Machine-learning estimates, not calculations

ML-predicted HSE06 run on polar orthorhombic HfO2, Be atom at an interstitial site beside Ca substituting for Hf finished: complex binding energy, Ca_Hf(0) + Be_i(+2) → Ca_Hf–Be_i(+2) = 0.42 eV
ML-HSE06 run on 3C-SiC, 1NN complex of a single Sb atom replacing Si with the Ga-on-Si substitution finished: binding energy in the neutral charge state = 2.39 eV